Estimates, from a fitted model

As a reference point, HfGe0.2Si0.8O4 has an ML-estimated band gap energy of 6.9 electron-volts.
As a reference point, Cd0.2Al0.8Sb0.63Te0.37 has an ML-estimated band gap energy of 3.1 electron-volts.
As a reference point, Ca0.1Cu2Pb0.9O2 has an ML-estimated band gap energy of 1.8 electron-volts.
As a reference point, Cd3K2S8Sn2 has an ML-estimated band gap energy of 2.0 electron-volts.
As a reference point, MgGe0.05Si0.95N2 has an ML-estimated Youngs modulus of 280 gigapascals.
As a reference point, HfAlNi has an ML-estimated bulk modulus of 271 gigapascals.
As a reference point, Se4V2Zn has an ML-estimated electron effective mass of 1.01 m₀.
As a reference point, O3Zr2 (P-3m1) has an ML-estimated Poisson's ratio of 0.32.